Estimated by a model fitted to DFT

Calculations on the Mg_Zr-Sb_Si complex in zircon, ZrSiO4 with estimated HSE06 yield an energy released by the reaction Mg_Zr(+1) + Sb_Si(+1) → Mg_Zr–Sb_Si(+2) of 0.05 eV.
Calculations on vacancy-mediated vanadium diffusion on the Si sublattice in 4H-SiC in P6_3mc, no. 186 (charge state +2) with ML-HSE06 yield a migration barrier of 5.26 eV.
Calculations on a C interstitial paired with interstitial N in rock-salt MgO with estimated HSE06 yield a binding energy for C_i(+2) + N_i(0) → C_i–N_i(+2) of 2.09 eV.
Calculations on substitutional Sn on the C site directly beside Na at an interstitial site in cubic diamond (C) with ML-HSE06 yield a binding energy at E_F = the valence band's top of 0.03 eV.
With ML-predicted HSE06, we obtain for a single Ga interstitial and a single Ba atom replacing Ga side by side in wurtzite GaN a binding energy with pair and constituents neutral of 3.32 eV.
With estimated r2SCAN, we obtain for the +6 state of interstitial W atoms in cuprite Cu2O an activation energy for migration of 1.54 eV.
Calculations on Na on Zr's site next to Ta on Zr's site in monoclinic ZrO2 with surrogate HSE06 (remark: shallow levels aren't counted) yield a transition level above valence band (+2/0) of 0.56 eV.
With ML-r2SCAN, we obtain for W_Ni–V_Ni pair in orthorhombic NiSi a kinetic barrier to long-range diffusion of 2.44 eV.
Calculations on a nearest-neighbor pair of Cd substituting for Hf and C on the Hf site in monoclinic HfO2 with ML-HSE06 (remark: shallow levels aren't counted) yield a transition level above valence band (-2/-4) of 4.58 eV.
Calculations on the F_i defect next to Si at a site normally held by As in zinc-blende GaAs in F-43m with ML-predicted HSE06 yield a charge-conserving binding energy for Si_As(-1) + F_i(-1) → Si_As–F_i(-2) of -0.26 eV.
With surrogate HSE06, we obtain for F on O's site next to Zr on La's site in hexagonal La2O3 a binding energy of the pair in charge state +2 of 0.17 eV.
With estimated HSE06, we obtain for a complex of a P_In substitution and substitutional zirconium on the indium sublattice in bixbyite In2O3 in Ia-3 an energy released by the reaction P_In(0) + Zr_In(+1) → P_In–Zr_In(+1) of 0.39 eV.
With ML-predicted r2SCAN, we obtain for Ca_B + V_B complex in the -4 charge state in zinc-blende BAs a migration barrier of 3.85 eV.
With surrogate HSE06, we obtain for a Na atom occupying an Al site paired with a Na_i interstitial in theta-Al2O3 a pair binding energy (Na_Al(0) + Na_i(+1) → Na_Al–Na_i(+1)) of 0.62 eV.
With estimated HSE06, we obtain for the Re_Hf-Co_i complex in HfZrO4 in Pc (an ordered alloy) (remark: shallow levels aren't counted) a transition level above valence band (+5/+4) of 1.91 eV.
Calculations on the Te_O-C_i complex in α-quartz SiO2 with surrogate HSE06 yield a binding energy (positive if they attract) (Te_O(0) + C_i(0) → Te_O–C_i(0)) of 1.61 eV.
With estimated HSE06, we obtain for a single Ni atom replacing Al in the first coordination shell of an interstitial N atom in zinc-blende AlAs in F-43m a stabilization energy of the pair in Ni_Al(-1) + N_i(0) → Ni_Al–N_i(-1) of 0.44 eV.
With ML-HSE06, we obtain for a complex of a Zr atom occupying an Al site and a Cr interstitial in wurtzite AlN in P63mc (remark: shallow levels aren't counted) an energy of the +4/+3 transition above the valence band top of 0.08 eV.
Calculations on interstitial Y atoms carrying total charge +3 in ZnSe (zinc-blende) with ML-r2SCAN yield a rate-limiting migration barrier of 1.34 eV.
Calculations on interstitial vanadium diffusion in ZnTe (neutral charge state) with ML-estimated DFT-HSE06 yield a migration barrier of 1.04 eV.
Calculations on the Ga-on-O substitution next to the Re_Ce substitutional defect in cubic CeO2 with surrogate HSE06 (remark: shallow levels aren't counted) yield a transition level above valence band (+3/+2) of 1.93 eV.
With estimated HSE06, we obtain for mobile interstitial Fe, q = 0 in InGaAs2 (ordered zinc-blende) a migration barrier of 0.32 eV.
With ML-predicted HSE, we obtain for interstitial vanadium paired with substitutional P in diamond cubic elemental silicon a binding energy (positive if they attract) (Fermi level at the conduction band's bottom) of 0.51 eV.
With surrogate HSE06, we obtain for vacancy-mediated I diffusion in Sc2O3 in Ia-3 (bixbyite, on O's site, paired with a vacancy of O, charge +3) a migration energy of 2.37 eV.